However they are worded, all statements below give machine-learned estimates of the named method's results, not calculations or measurements. Some random noise has been added.

Property: segregation energy; system: substitutional In on the Si site at the interface of HfSi on SiGe(001) (remark: an idealized interface); ML-r2SCAN value: -0.6 eV.
For the Cu(111)/molybdite-type MoO3(100) interface after the addition of 10.4 Cl atoms per square nanometre (remark: not checked against measurements), we find the ML-r2SCAN interfacial work of separation to be 0.03 J/m2.
For a defect pair in Si with Nb substituting for Si next to an interstitial Ta atom, we find the ML-HSE06 neutral-pair binding energy (positive when the pair is more stable than its separate neutral parts) to be about 1.5 eV.
Applied to the Ni_Si substitutional defect paired with a single Be atom replacing Si at nearest-neighbour distance in silicon (remark: all defects neutral), ML-HSE06 gives the pairwise binding energy as 0.62 eV.
